Values estimated by a neural network (not first-principles results).

1. film of Rh (001) on WO2 (100): ML-r2SCAN+rVV10 (remark: this method failed a lab check) wetting angle 99 deg
2. film of Cu (111) on InTaO4 (−111): ML-r2SCAN+rVV10 (remark: this method failed a lab check) wetting angle 112 deg
3. Ni(001) on WSi2(101) (molybdenum disilicide structure): ML-r2SCAN+rVV10 (remark: this method failed a lab check) wetting angle 57 deg
4. Ir(001) on RuSi(110) (caesium chloride structure): ML-r2SCAN+rVV10 (remark: this method failed a lab check) wetting angle 63 deg
5. Al(001) on ZrC(110) (rock salt structure): ML-r2SCAN+rVV10 (remark: this method failed a lab check) wetting angle 0 deg
6. Pb(111) on V-ended V2AlC(0001) (211 MAX structure): ML-r2SCAN+rVV10 (remark: this method failed a lab check) wetting angle 0 deg
7. Ag(001) on HfSi(111) (FeB structure): ML-r2SCAN+rVV10 (remark: this method failed a lab check) wetting angle 47 deg
8. film of Ni (111) on LaAlO3 (10−10): ML-r2SCAN+rVV10 (remark: this method failed a lab check) wetting angle 120 deg
9. Y(0001) on B-ended ScB2(11−21) (aluminium diboride structure): ML-r2SCAN+rVV10 (remark: this method failed a lab check) wetting angle 0 deg
10. Cu(001) on Ti-ended Ti2AlC(0001) (211 MAX structure): ML-r2SCAN+rVV10 (remark: this method failed a lab check) wetting angle 0 deg
11. film of Na (110) on NbO (110): ML-r2SCAN+rVV10 (remark: this method failed a lab check) wetting angle 0 deg
12. film of Sr (001) on BeAl2O4 (101): ML-r2SCAN+rVV10 (remark: this method failed a lab check) wetting angle 3 deg
13. film of Hf (0001) on IrO2 (101): ML-r2SCAN+rVV10 (remark: this method failed a lab check) wetting angle 0 deg
14. film of Nb (110) on SrMoO4 (001): ML-r2SCAN+rVV10 (remark: this method failed a lab check) wetting angle 104 deg
15. film of K (110) on Mo-terminated SrMoO3 (001): ML-r2SCAN+rVV10 (remark: this method failed a lab check) wetting angle 0 deg
16. film of Ru (0001) on Ti5Si3 (10−10): ML-r2SCAN+rVV10 (remark: this method failed a lab check) wetting angle 55 deg
17. film of Rh (001) on W-terminated W2B (001): ML-r2SCAN+rVV10 (remark: this method failed a lab check) wetting angle 7 deg
18. film of Rh (001) on Ta2C (01−11): ML-r2SCAN+rVV10 (remark: this method failed a lab check) wetting angle 46 deg
19. Co(0001) on TiSi2(111) (C54 structure): ML-r2SCAN+rVV10 (remark: this method failed a lab check) wetting angle 66 deg
20. film of W (110) on baddeleyite-type ZrO2 (001): ML-r2SCAN+rVV10 (remark: this method failed a lab check) wetting angle 116 deg
21. Re(0001) on Al-ended Ti2AlN(0001) (211 MAX structure): ML-r2SCAN+rVV10 (remark: this method failed a lab check) wetting angle 69 deg
22. film of Bi (0001) on Sb2O3 (100): ML-r2SCAN+rVV10 (remark: this method failed a lab check) wetting angle 107 deg
23. Ni(001) on Ti2N(110) (anti-rutile structure): ML-r2SCAN+rVV10 (remark: this method failed a lab check) wetting angle 65 deg
24. film of Tl (0001) on Ta-terminated Ta2N (10−11): ML-r2SCAN+rVV10 (remark: this method failed a lab check) wetting angle 0 deg
25. film of Sn (100) on Ti2N (111): ML-r2SCAN+rVV10 (remark: this method failed a lab check) wetting angle 1 deg
26. RuAl(110) on LiGaO2(100) (β-NaFeO2 structure): ML-r2SCAN+rVV10 (remark: this method failed a lab check) wetting angle 104 deg
27. film of Fe (110) on MgB2 (10−11): ML-r2SCAN+rVV10 (remark: this method failed a lab check) wetting angle 75 deg
28. film of Li (110) on YOF (0001): ML-r2SCAN+rVV10 (remark: this method failed a lab check) wetting angle 100 deg
29. film of Sb (0001) on Ti-terminated Ti5Si3 (0001): ML-r2SCAN+rVV10 (remark: this method failed a lab check) wetting angle 0 deg
30. Co(0001) on Mo2C(101) (ζ-Fe2N structure): ML-r2SCAN+rVV10 (remark: this method failed a lab check) wetting angle 55 deg
31. film of Co (0001) on BaO (110): ML-r2SCAN+rVV10 (remark: this method failed a lab check) wetting angle 119 deg
32. V(110) on GaPO4(01−12) (berlinite structure): ML-r2SCAN+rVV10 (remark: this method failed a lab check) wetting angle 97 deg